A fitted model's guesses for possibly hypothetical materials.

We ran ML-HSE06 on N on O's site in CdCa4O5 (Pm) (remark: further charges may be stable) and found that its transition level ε(0/−) measured from the VBM is 1.8 eV.